Machine-learning estimates, not calculations

estimated hybrid DFT (HSE06) run on 3C-SiC (F-43m), P on Si's site next to interstitial Li finished: pairing energy (Fermi energy at the valence band edge, positive if bound) = -0.53 eV
estimated hybrid DFT (HSE06) run on 2H-aluminum nitride, vacancy-arsenic pair (v_N–As_N) finished: pairing energy ((As_N–v_N)²⁻ formed from As_N⁰ + v_N²⁻, positive if bound) = 1.26 eV
surrogate hybrid DFT (HSE06) run on ferroelectric orthorhombic hafnia, potassium-calcium pair (Kᵢ–Ca_Hf) finished: pairing energy ((Ca_Hf–Kᵢ)³⁻ formed from Ca_Hf²⁻ + Kᵢ⁻, positive if bound) = 0.23 eV
ML-hybrid DFT (HSE06) run on α-aluminum oxide, nickel-gallium pair (Niᵢ–Ga_Al) finished: pairing energy ((Ga_Al–Niᵢ)⁰ formed from Ga_Al⁰ + Niᵢ⁰, positive if bound) = 0.32 eV